Machine-learning estimates, not calculations

Q: What does ML-predicted r2SCAN+rVV10 give for I41/amd ScVO4(100) on P-3m1 AgScSe2(10-10)?
A: The work of separation W_sep is 0.45 J/m^2.

Q: What does ML-predicted r2SCAN+rVV10 give for P63/mmc MoTe2(0001) on R-3m TlBiS2(10-11)?
A: The work of separation W_sep is 0.28 J/m^2.

Q: What does ML-predicted r2SCAN+rVV10 give for the tetragonal NbAs(001)/trirutile ZnSb2O6(100) interface (remark: this method failed a lab check: work of separation)?
A: The work of separation W_sep is 4.31 J/m^2.

Task: estimate the ML-predicted r2SCAN+rVV10 result for the cubic NbN(100)/chalcopyrite-type CuPN2(101) interface (remark: this method failed a lab check: work of separation).
Answer: work of separation W_sep 2.2 J/m^2